| Crystal | Space group | Case | Functional | Result |
|---|---|---|---|---|
| Y₇Ru₂O₂ | R3m, No. 160 | - | ML-r2SCAN meta-GGA | maximum plasma frequency 1.47 eV |
| PdZnAu₂ | I-4m2, No. 119 | - | ML-r2SCAN meta-GGA | reflection dip wavelength λ_dip 481 nm |
| SrCu₂Mg₃ | P6/mmm, No. 191 | - | ML-r2SCAN meta-GGA | reflectivity for light of wavelength 650 nm 81.9 % |
| AcCdAs₃WSe₃ | P1, No. 1 | - | ML-r2SCAN meta-GGA | magnitude of the hydrostatic piezoelectric strain constant 3.65 pC/N |
| Ba₆Nb₅Al₄Au₂₀ | I4/mmm, No. 139 | - | ML-r2SCAN meta-GGA | ρλ along the worst axis 72 ×10⁻¹⁶ Ω m² |
| CaLa2Mg24Ga3Au6 | I4/mmm | - | ML-r2SCAN meta-GGA | C44 34.0 GPa |
| cubic Mg₂Sn (111)/rhombohedral Sb₂Te₂Se (0001) heterojunction | - | - | ML-r2SCAN+rVV10 with HSE06 band edges | conduction band offset (Mg₂Sn relative to Sb₂Te₂Se) 0.69 eV |
| (100) TlSnPO₄ surface | P2₁, No. 4 | - | ML-r2SCAN meta-GGA | half the trace of the surface stress tensor (tensile positive) 0.22 N/m |
| In₂GeS | I-42d, No. 122 | - | ML-r2SCAN shifted to the HSE06 gap | ordinary refractive index at 589 nm 3.85 |
| C8H12CdN8O4 | P21/c | - | ML-r2SCAN with spin–orbit coupling | hole-band spin splitting 0.00 meV |
| Ca₂MnWSe₆ | Cmcm, No. 63 | 300 K | ML-r2SCAN+U | 4ph percentage of the scattering rate of heat-carrying modes 9.5 |
| K4SnBr6 | R-3c | - | ML-r2SCAN+rVV10 | largest phonon frequency in the Brillouin zone 168 cm⁻¹ |
| Ce3NdSc4Ni4Ir4 | Cc | - | ML-r2SCAN meta-GGA | cell volume per atom 18.9 Å³/atom |
| ZrWSb₄ | Cm, No. 8 | - | ML-r2SCAN meta-GGA | estimated energy gap including spin-orbit interaction 0.00 eV |
| Sr₂AlBiTe₅ | Cmc2₁, No. 36 | - | ML-r2SCAN+rVV10 | C13 26 GPa |
| cubic GaSb (110)/orthorhombic AlInN₂ (010) [wurtzite (10-10)] heterojunction | - | - | ML-r2SCAN+rVV10 with HSE06 band edges | conduction band offset (GaSb relative to AlInN₂) -0.10 eV |
| Na₂PdW₂O₈ | P-1, No. 2 | - | ML-r2SCAN with spin–orbit coupling | CB spin-splitting coefficient α 0.0000 eV Å |
| chromic arsenate | C2/m, No. 12 | - | ML-r2SCAN+U | equivalent Debye temperature for the first phonon frequency moment 848 K |
| MnZnTe₂ | P3m1, No. 156 | - | ML-r2SCAN shifted to the HSE06 gap with spin–orbit coupling | theoretical maximum power conversion efficiency of a 0.5 μm thick solar cell from direct absorption 16.1 % |
| Ca2CuTa3Ga4 | P-4m2 | - | ML-r2SCAN meta-GGA | B/G ratio 2.49 |
| Cr2RhPd9 | P4/mmm | - | ML-r2SCAN meta-GGA | transport spin polarization 4 % |
| K₂BaU₂O₇ | Amm2, No. 38 | - | ML-r2SCAN meta-GGA | separation between the lowest conduction band and the next one of the same spin 0.02 eV |
| LaInSeS₂ | P2₁2₁2₁, No. 19 | 300 K | ML-r2SCAN+rVV10 | frequency below which phonons contribute 90% of κ_L 110 cm⁻¹ |
| Sr4Ga2Se2S5 | P4/mbm | (101) surface | ML-r2SCAN+rVV10 | estimated surface bandgap E_g 2.17 eV |